Machine-learning estimates for materials that may not exist (not calculations).

When CaSO₄(010) (Cmcm) on top of AlP(110) (F4̄3m), lattice match 2 is calculated with ML-r²SCAN+rVV10 with HSE06 band edges, the valence band step from the substrate to the film is -3.42 eV.
We ran ML-r²SCAN+rVV10 with HSE06 band edges on Cu₂SiS₃(010) (Cc) on top of ZnSnP₂(110) (I4̄2d) and found that its valence band step from the substrate to the film is -0.01 eV.
We ran ML-r²SCAN+rVV10 with HSE06 band edges on P4/nmm SnO(001) on I4/mmm Ca4Bi2O(001) and found that its valence band step from the substrate to the film is -0.53 eV.
When Ba₂BiSbO₆(0001) (R3̄) on top of MoTe₂(0001) (P6₃/mmc) is calculated with ML-r²SCAN+rVV10 with HSE06 band edges, the valence band step from the substrate to the film is 0.62 eV.
When BaS(100) (Fm3̄m) on top of Na₂Se(111) (Fm3̄m) is calculated with ML-r²SCAN+rVV10 with HSE06 band edges, the valence band step from the substrate to the film is -0.16 eV.
We ran ML-r²SCAN+rVV10 with HSE06 band edges on Pnma SrZrO3(010) on I23 Bi12GeO20(100) and found that its valence band step from the substrate to the film is -0.44 eV.
We ran ML-r²SCAN+rVV10 with HSE06 band edges on MgGeAs₂(100) (I4̄2d) on top of CaGa₂As₂(101̄4) (R3̄m) and found that its valence band step from the substrate to the film is -1.19 eV.
When RbHoSe₂(101̄1) (R3̄m) on top of CaMg₂As₂(101̄1) (P3̄m1) is calculated with ML-r²SCAN+rVV10 with HSE06 band edges (remark: 4f levels left out), the valence band step from the substrate to the film is -1.51 eV.